Surrogate-model predictions

Formula & Functional & Remark & Interfacial work of separation [J/m2] \\
\hline
K$_3$P(10$\bar{1}$0) with a Pt$_2$Ge(11$\bar{2}$1) overlayer & ML-predicted r²SCAN+rVV10 & this method failed a lab check: work of separation & 1.13 \\
P4/mbm Hf3Si2(111) on Fm-3m PtSn2(111) & ML-predicted r²SCAN+rVV10 & - & 2.4 \\
WB$_2$(10$\bar{1}$2) with a hexagonal NbN(10$\bar{1}$0) overlayer & ML-predicted r²SCAN+rVV10 & - & 2.63 \\
Hf$_2$S(10$\bar{1}$0) with a TiN(100) overlayer & ML-predicted r²SCAN+rVV10 & - & 0.95 \\
SmRh(100) with a Li(100) overlayer & ML-predicted r²SCAN+rVV10 & - & 2.63 \\
TiN(001) on LiYF4(112) (scheelite structure) & ML-predicted r²SCAN+rVV10 & this method failed a lab check: a work of adhesion's change between two substrates & 1.02 \\
TiSi(210) with a TmAu(100) overlayer & ML-predicted r²SCAN+rVV10 & - & 2.66 \\
TiAlN$_2$(001) [rock salt (100)] with a MoB$_2$(01$\bar{1}$2) overlayer & ML-predicted r²SCAN+rVV10 & - & 3.43 \\
Cu(001)–C40-structured NbSi$_2$(11$\bar{2}$1) interface & ML-predicted r²SCAN+rVV10 & this method has passed no lab check, and failed one on pairs that react & 3.19 \\
TaRu(101) with a ScSi(111) overlayer & ML-predicted r²SCAN+rVV10 & - & 3.39 \\
P63/mmc MoS2(0001) on P4mm PbTiO3(100) & ML-predicted r²SCAN+rVV10 & - & 0.57 \\
PdCoO$_2$(0001) with a Cr$_3$C$_2$(001) overlayer & ML-predicted r²SCAN+rVV10 & - & 5.27 \\
Cmc21 BaMgF4(010) on Pnma PrScO3(001) & ML-predicted r²SCAN+rVV10 & - & 1.02 \\
Ti$_3$AlN(100) with a NiMnSb(111) overlayer & ML-predicted r²SCAN+rVV10 & - & 3.08 \\
LaTaO$_4$(100) with a SrF$_2$(110) overlayer & ML-predicted r²SCAN+rVV10 & - & 1.65 \\
La$_4$Ti$_3$O$_{12}$(10$\bar{1}$4) with a Ba$_2$ZnO$_3$(001) overlayer & ML-predicted r²SCAN+rVV10 & - & 1.54 \\